Estimates for ideal, clean interfaces

Compound  Functional  Remark  Interfacial cleavage energy [J/m²]
Al(111) on CaWO4(112) (scheelite structure)  ML-estimated r2SCAN+rVV10  this method failed a lab check: a work of adhesion's change between two substrates  0.6